{"formula": "F12 Rb6 Tl1", "sg": "R3̄, no. 148", "xc": "ML-r2SCAN meta-GGA", "mean electron effective mass [electron masses]": 14.5}
{"formula": "Al1 F5 Ni1", "sg": "Immm, no. 71", "xc": "ML-r²SCAN+U", "mean electron effective mass [electron masses]": 15.7}
{"formula": "Co3 Cu3 Mg2 O16", "sg": "P1, no. 1", "xc": "ML-r²SCAN+U", "mean electron effective mass [electron masses]": 6.7}
{"formula": "C8H9NO2S", "sg": "P-1", "xc": "ML-r²SCAN+rVV10", "mean electron effective mass [electron masses]": 5.4}
{"formula": "As2 B12 Cd1 H8 O5", "sg": "P1̄, no. 2", "xc": "ML-r²SCAN+rVV10", "mean electron effective mass [electron masses]": 2.27}
{"formula": "KAgZrS3", "sg": "P21/m", "xc": "ML-r2SCAN meta-GGA", "mean electron effective mass [electron masses]": 0.99}
{"formula": "C₁₄H₁₂IN₃O₆", "sg": "P1̄, no. 2", "xc": "ML-r²SCAN+rVV10", "mean electron effective mass [electron masses]": 8.4}
{"formula": "Ag1 Ga5 Te8", "sg": "C2, no. 5", "xc": "ML-r²SCAN+rVV10", "mean electron effective mass [electron masses]": 0.197}
{"formula": "F4 H1 K5", "sg": "R3̄m, no. 166", "xc": "ML-r2SCAN meta-GGA", "mean electron effective mass [electron masses]": 0.83}
{"formula": "Ca3OBr6", "sg": "P-3", "xc": "ML-HSE06 with spin-orbit coupling where it matters, over all directions", "mean electron effective mass [electron masses]": 3.7}
{"formula": "Co2 Cr1 Mg2 O8", "sg": "C2/m, no. 12", "xc": "ML-r²SCAN+U", "mean electron effective mass [electron masses]": 5.0}
{"formula": "ErNbO₄ (erbium niobate)", "sg": "Pnna, no. 52", "xc": "ML-r2SCAN meta-GGA", "mean electron effective mass [electron masses]": 2.74}